{"compound": "amorphous Al0.4Si0.35Ta0.14Sc0.11O1.66N0.11", "method": "ML-r2SCAN meta-GGA", "remark": "a learned potential made the glass", "formation energy [eV/atom]": -2.9}
{"compound": "Mn2SrAs2", "space_group": "I4/mmm", "system": "As and Mn on each other's sites, charge: 0", "method": "ML-r2SCAN meta-GGA", "energy to exchange two nearby atoms [eV]": 4.8}
{"compound": "interface of AlP0.125As0.875 with In0.4375Al0.125Ga0.4375P on a (110) GaAs substrate", "method": "ML-HSE06+SOC", "remark": "this method failed a lab check", "electron barrier from the first layer into the second [eV]": 0.2}
{"compound": "V12MoAl3", "space_group": "Pmmm", "system": "neutral Al vacancy, Al-rich", "method": "ML-r2SCAN meta-GGA", "formation energy [eV]": 3.9}
{"compound": "Ru4Mg5CaSr5Ba", "space_group": "P-43m", "system": "(1 1 0) face", "method": "an ML model of the study of adsorption in HSE06+D4 (starting from r2SCAN's structures)", "adsorption energy of S by HSE06+D4 [eV]": -3.2}
{"compound": "ZnMg3O4", "space_group": "Pmmm", "system": "fluorine-for-oxygen substitution, in the growth that favours it most", "method": "ML-r2SCAN with HSE06 band edges", "remark": "further charges may be stable", "formation energy with Fermi level in mid gap [eV]": 0.4}
{"compound": "LiGaO2(100)–Cu3Au(111) interface", "method": "ML-r2SCAN+rVV10 with HSE06 band edges", "electron barrier [eV]": 2.0}
{"compound": "Fe2Au3Hf", "space_group": "Pc", "method": "ML-r2SCAN meta-GGA", "plasma frequency [eV]": 3.2}
{"compound": "CoSbO4", "space_group": "P2_1/m", "system": "(1 0 0) face, from the bulk band edges", "method": "ML-r2SCAN meta-GGA", "ionization energy [eV]": 8.1}
{"compound": "Ru3Pt on amorphous Al2O3 with 7 O/nm² between them", "method": "ML-r2SCAN meta-GGA", "remark": "a learned potential made the glass", "unrelaxed work of separation [J/m²]": 1.5}
{"compound": "ZrRu(110) (Pm-3m) covered by Pr2O3(100) (Ia-3)", "method": "ML-r2SCAN+rVV10", "remark": "this method failed a lab check", "work of separation [J/m²]": 1.8}
{"compound": "MoMgGdNaO6", "space_group": "Pc", "system": "(0 1 0) face", "method": "ML-r2SCAN meta-GGA", "ionization energy [eV]": 6.3}